Note: every value here is a machine-learned estimate of the named method's result; none was calculated or measured. Some random noise has been added.

For reference, the surrogate r2SCAN+rVV10 relaxed work of separation for the Au(111)-on-TiSi2(001) (C49 type) interface carrying a sheet density of 1.2e15 H atoms per cm² (remark: this method has passed no lab check, and failed one on pairs that react) is 1.4 J/m2.
Going by surrogate HSE06, the Eb (> 0 is attractive) for neutral pair from neutral constituents for a Sn–Zn defect pair (Sn_Si–Zn_i) in zinc-blende Si0.5Ge0.5 (alloy in an ordered configuration) should be 0.2 eV.
Entry for vanadium at a site normally held by W directly beside a single Au adatom in ML WSe2: surrogate HSE06 pair stabilization energy (energy saved by combining two neutral defects into a neutral complex) = 1.6 eV.
[surrogate HSE06] The binding energy of the complex (> 0 is attractive) for neutral pair from neutral constituents for Be on Si's site next to Mn on Ge's site in zinc-blende SiGe (F-43m, an ordered alloy) is 0.5 eV.
With exchange and correlation described by surrogate HSE06, the E_bind for neutral pair from neutral constituents (> 0 is attractive) for the silicon–zinc complex (Si_O–Zn_i) in bixbyite indium sesquioxide (Ia-3) is 1.6 eV.
The relaxed work of separation (cost per unit area of detaching the film, with the impurity on the more favourable face) that surrogate r2SCAN+rVV10 assigns to the Sn(100)/antifluorite-structured Li2O(111) stack with S at 1.33 monolayer coverage between the layers (remark: this method failed a lab check: a work of adhesion's change between two substrates) is 0.47 J/m2.
Surrogate HSE06 overall cluster binding energy (all species neutral, positive when more stable than the fully separated parts) for the dopant-decorated vacancy SbSn2V in Ge: about 2.31 eV.
If surrogate r2SCAN+rVV10 is used for Cr(110) in contact with Fe2P-structured Pd2Si(11-21) across an interface containing a sheet density of 7.5e14 C atoms per cm² (remark: this method has passed no lab check, and failed one on pairs that react), the resulting relaxed adhesion energy (work per area to split the interface, minimized over which surface keeps the impurity) is 2.21 J/m2.
The entry for a layer of Mo(110) on a substrate of orthorhombic perovskite-structured LaScO3(010) with N at a coverage of 1 ML sandwiched between them (remark: this method failed a lab check: a work of adhesion's change between two substrates) records the surrogate r2SCAN+rVV10 separation energy per unit area (after relaxation, impurity kept on the side that minimizes the energy) as about 1.1 J/m2.
